In place of calculations or measurements, all entries below give a machine-learned model's estimate of what the named method would yield. Some random noise has been added.

The value we adopt for the ML-predicted r2SCAN dopant segregation energy (best interface site relative to the semiconductor interior, negative if the interface is preferred) of MoB on SiGe(001) with a single C atom replacing Si at the interface (remark: an idealized interface) is about -1.2 eV.
Method: ML-predicted r2SCAN; property: bulk-to-interface transfer energy (dopant energy at the best interface site minus that in the semiconductor); structure: W at an interstitial site at the buried interface of Hf5Ge3-covered Si(110) (remark: an idealized interface); value: -4.1 eV.
For interstitial Co at the interface of SiGe(001) with an overlayer of Gd3Si5 (AlB2 type with ordered vacancies) (remark: an idealized interface), the ML-predicted r2SCAN segregation energy per dopant atom is about -2.89 eV.
In the ML-predicted r2SCAN description of one S atom in an interstitial position at the junction of amorphous Y0.9Hf0.1O1.55 and SiGe3(001) (remark: an idealized interface; a learned potential made the glass), the segregation energy (energy change on moving the dopant from inside the semiconductor to its most stable interface site) is about -0.5 eV.
With the ML-predicted r2SCAN functional, the interface segregation energy (referenced to the dopant inside the semiconductor, negative if the best interface site attracts it) for the N interstitial at the Si(111) face beneath a layer of ReSi (remark: an idealized interface) works out to about -1.11 eV.
Within ML-predicted r2SCAN, the segregation energy (negative when the best interface site is more stable than a site inside the semiconductor) for an interface between VGe2 (CrSi2 type) and Si(111) containing the C_Si substitutional defect (remark: an idealized interface) comes to -1.40 eV.
ML-predicted r2SCAN best-site segregation energy for the Ta interstitial where NbB meets Si(001) (remark: an idealized interface): -3.89 eV.
Modelling one Na atom in an interstitial position at an interface site in the Ni2Ge (Co2Si type)/Si(110) stack (remark: an idealized interface) with ML-predicted r2SCAN, one finds that the interfacial segregation energy is -1.3 eV.
The ML-predicted r2SCAN result for the segregation energy (dopant energy at the best interface site minus that inside the semiconductor) of Bi at a site normally held by Si at the boundary between Si(001) and a film of Zr2Cu (remark: an idealized interface) is -1.6 eV.
ML-predicted r2SCAN interfacial dopant segregation energy for one Nb atom in an interstitial position at the buried interface of TaMoN (relaxed from COD 1525430)-covered Ge(001) (remark: an idealized interface): -3.40 eV.
The short answer is that the ML-predicted r2SCAN segregation energy (negative when the best interface site is more stable than a site inside the semiconductor) for the Au2Ga/Ge(001) interface with the Co_i defect (remark: an idealized interface) is -1.65 eV.
Within the ML-predicted r2SCAN approximation, the best-site segregation energy (interface minus semiconductor interior) for Zn on the Si sublattice at the interface between Ir (fcc) and SiGe(110) (remark: an idealized interface) takes the value about -1.4 eV.
Going by ML-predicted r2SCAN, the dopant segregation energy (best interface site relative to the semiconductor interior, negative if the interface is preferred) for one Nb atom in an interstitial position in the interfacial region of RhSn2/Si(111) (remark: an idealized interface) should be -1.8 eV.
Within the ML-predicted r2SCAN approximation, the interface segregation energy for one Cr atom in an interstitial position at the Si(110) face beneath a layer of ZrMo2 (remark: an idealized interface) takes the value about -3.3 eV.
For the B interstitial located at the Si(001)/Zr5Ge3 boundary (remark: an idealized interface), the ML-predicted r2SCAN bulk-to-interface segregation energy is -3.7 eV.
Estimated segregation energy (negative when the best interface site is more stable than a site inside the semiconductor) for Sn at a site normally held by Si where Nb4N5 meets Si(001) (remark: an idealized interface) (ML-predicted r2SCAN): about 0.1 eV.
